Lu₂ON (C2/c) by ML-r²SCAN => bandwidth of hyperbolic dispersion 0.000 eV
ScTi₂NbN₄ (P2/m) by ML-r²SCAN => bandwidth of hyperbolic dispersion 0.001 eV